1. Zr3As2 (P4/m): ML-DFT-r2SCAN width of the hyperbolic region 0.000 eV
2. Sc5InTe4 (P4/mmm): ML-DFT-r2SCAN 450 nm reflectance 31.3 %